Surrogate-model predictions

{"formula": "3C-SiC", "case": "Bi at a site normally held by C immediately neighbouring the Si monovacancy", "xc": "estimated HSE06", "remark": "shallow levels aren't counted", "position of the +1/0 level above the VBM [eV]": 0.98}
{"formula": "α-Al2O3", "case": "Zr on the Al sublattice immediately neighbouring the Co_i defect", "xc": "estimated HSE06", "remark": "shallow levels aren't counted", "position of the +2/+1 level above the VBM [eV]": 5.28}
{"formula": "alpha-quartz SiO2", "case": "1NN complex of a single Li interstitial with the C interstitial", "xc": "estimated HSE06", "remark": "shallow levels aren't counted", "+2/+1 level relative to the VBM [eV]": 2.22}
{"formula": "Hf0.5Zr0.5O2 in hafnia's polar orthorhombic form, with Hf and Zr in alternate (001) planes", "case": "Cd in place of one Zr atom next to a W_Hf substitution", "xc": "estimated HSE06", "remark": "shallow levels aren't counted", "transition level above valence band (-5/-6) [eV]": 5.56}
{"formula": "monoclinic HfO2", "case": "N_i interstitial beside a Re atom occupying a Hf site", "xc": "estimated HSE06", "remark": "shallow levels aren't counted", "+5/+4 charge-state transition energy above the VBM [eV]": 1.02}
{"formula": "wurtzite AlN", "sg": "P63mc", "case": "Mg_Al substitution next to a Na atom occupying an Al site", "xc": "ML-predicted HSE06", "remark": "shallow levels aren't counted", "+1/0 level relative to the VBM [eV]": 0.35}